Estimates, from a fitted model

# ML-estimated fundamental gap [eV]; ML-estimated melting point T_m [kelvins]; ML-estimated formation enthalpy [eV/atom]; ML-estimated thermal conductivity [W/(cm K)]
Li₂Hg₃(GeSe₄)₂ 1.6, 925, -0.52, 0.0073
CsPb₂Cl₀.₆Br₄.₄ 3.7, 734, -1.29, 0.00278
La₂Al₀.₀₁₉₈Ga₀.₃₁₀₂SbS₅ 1.9, 1414, -1.67, 0.0093
zinc manganese telluride Zn₀.₉Mn₀.₁Te 2.3, 1328, -0.57, 0.0398
Cr₂(CO₂)₃ (R-3c, No. 167) 2.6, 1149, -1.50, 0.057
lithium iridium ruthenium oxide Li₂Ir₀.₇₂Ru₀.₂₈O₃ 0.36, 1292, -1.64, 0.0360
Mn₂SO 2.8, 1689, -1.48, 0.0399
zinc beryllium selenide ZnBe₂Se₃ (Cc, No. 9) 3.9, 1715, -0.90, 0.111
calcium potassium aluminum fluoride CaKAlF₆ (Pna2₁, No. 33) 11.1, 1197, -3.88, 0.0239
YNiSb0.7Bi0.3 0.07, 1700, -0.94, 0.0240
RbNb₃Te₁.₈Se₀.₂O₁₂ 3.4, 1284, -2.22, 0.0127
WSe₀.₇Te₁.₃ 0.9, 1482, -0.30, 0.103
lithium strontium chloride Li₆SrCl₈ (Fm-3m, No. 225) 8.3, 858, -2.26, 0.0147
zinc silicide Zn₂Si 0.9, 991, -0.06, 0.085
indium aluminum phosphide In₀.₂Al₀.₈P 2.4, 1943, -0.69, 0.175
NaSnPS4 2.5, 835, -0.66, 0.0098